| Formula | Space group | Functional | Predicted band gap [eV] |
|---|---|---|---|
| Ga26AlNb3LaN33 | P1 | ML-HSE06 | 3.12 |
| Sc2La6NaPS11 | P1 | ML-DD-r²SCANH with spin-orbit coupling | 2.15 |
| InCd3Cl2F7 | P21/c | ML-HSE06 | 4.21 |
| NiIn3Mn5O14 | Pca21 | ML-HSE06 | 1.73 |